Calculated results with some random noise added

compound, symmetry, system, method, +1/0 charge-state transition energy above the VBM [eV]
4H-SiC, P63mc, O on C's site next to interstitial F, approximate HSE06, 3.42